Crystal  Space group  System  Theory  Remark  Result
amorphous Hf79Zn21 oxynitride with 48% N  -  -  ML-r²SCAN+rVV10  a learned potential made the glass  energy of formation from the elements -2.4 eV atom⁻¹
lutetium vanadate (LuVO4)  No. 141  N_O  ML-hybrid DFT (HSE06)  further charges may be stable  (0/-1) acceptor level above the valence band 2.2 eV
AgZnPSe3  No. 8  -  ML-r²SCAN and r²SCAN+rVV10  -  static ε_r 11
Sb impurity in Cu at T = 750 K  -  -  ML-DFT (r2SCAN)  -  grain boundary segregation free energy -0.7 eV
Mg8OsSe8Sn10  No. 119  -  ML-DFT (PBEsol)  -  enthalpy of formation -0.5 eV atom⁻¹
Pnma PbCl2(100)/P2_1 HfZrO4(001) [ferroelectric hafnia (100)] junction  -  -  ML-r²SCAN+rVV10 with HSE06 band edges  -  ΔE_v (PbCl2 relative to HfZrO4) 0.8 eV
BiSnAsO6  No. 2  Sn_As, under the most favorable growth conditions for the defect  ML-r²SCAN with HSE06 band edges  further charges may be stable  defect formation energy with E_F halfway between the VBM and CBM 0.4 eV
R-3m Ti8C5(01-15) on an Im-3m W(100) substrate  -  -  ML-r²SCAN+rVV10  this method failed a lab check  interface separation energy 5.9 J/m^2